According to ML-r2SCAN+rVV10 with HSE06 band edges, cubic CuI (110) on fluorite CaF2 (110), lattice match 2 has a valence offset (film less substrate) of 4.7 eV. At the ML-r2SCAN meta-GGA level, Ca5SbPb3 (#193) shows a predicted band gap of 0.0 eV. According to an ML model of the study of a defect (r2SCAN+rVV10, against HSE06's band edges), H in an interstitial position in Ag2CdSnSe2S2 (#5) (remark: further charges may be stable) has a defect's formation energy in mid-gap, under the growth that favours it of 1.1 eV. At the ML-r2SCAN+rVV10 on a learned potential's paths level, interstitial Zn (Zn_{i}) diffusion in MgZnSe2 (#160) (ion charge: 2, path: the easiest) shows a migration barrier of 0.6 eV.